amorphous 77.3SiO$_{2}$·18.4Ta$_{2}$O$_{5}$·4.3Sc$_{2}$O$_{3}$ by ML-r2SCAN (remark: a learned potential made the glass) -> formation energy per atom -2.97 eV atom⁻¹